Learned estimates of DFT results for real and hypothetical materials (not calculations)

- BaMg5P4 [P-3m1], at 300 K: ML-DFT (r2SCAN) isotopically pure lattice thermal conductivity 2.0 W/mK
- YAl7Cr8Sb8O48 [Cmm2], at T = 300 K: ML-r²SCAN+U isotopically pure lattice thermal conductivity 11 W/mK
- ZnGa4As4S [R3m], at T = 300 K: ML-DFT (r2SCAN) isotopically pure lattice thermal conductivity 21 W/mK
- Ba2HgAs2 [R-3m], at T = 300 K: ML-r²SCAN+rVV10 isotopically pure lattice thermal conductivity 2.3 W/mK
- ordered Ba2Sr0.25Ca0.75WO6 [P-1]: ML-DFT (r2SCAN) direction-averaged phonon thermal conductivity of the isotopically pure crystal at 300 K from the Boltzmann transport equation with r2SCAN 1.1 W/mK
- Ni2In2O5 [P-1], at T = 300 K: ML-r²SCAN+U isotopically pure lattice thermal conductivity 9 W/mK
- Al4GeH3O9 [P-31m], at T = 300 K: ML-DFT (r2SCAN) isotopically pure lattice thermal conductivity 23 W/mK
- Zr3MoN6 [Cmc21]: ML-DFT (r2SCAN) direction-averaged phonon thermal conductivity of the isotopically pure crystal at 300 K from the Boltzmann transport equation with r2SCAN 7 W/mK
- Gd2InSb6Cl3O12 [P42/mnm], at T = 300 K: ML-DFT (r2SCAN) isotopically pure lattice thermal conductivity 1.9 W/mK
- Fr2RaP2O6 [R-3m], temperature: 300: ML-DFT (r2SCAN) direction-averaged phonon thermal conductivity of the isotopically pure crystal at 300 K from the Boltzmann transport equation with r2SCAN 0.9 W/mK
- ZrBr2 [R-3m], temperature: 300: ML-r²SCAN+rVV10 direction-averaged phonon thermal conductivity of the isotopically pure crystal at 300 K from the Boltzmann transport equation with r2SCAN 15 W/mK
- Rb2Mg3O4 [C2/c], at T = 300 K: ML-DFT (r2SCAN) isotopically pure lattice thermal conductivity 4 W/mK